Formula  Theory  n-type Schottky barrier height [eV]
Pt (111) bonded to WO₃ (001)  ML-r²SCAN+rVV10 with HSE06 band edges  0.37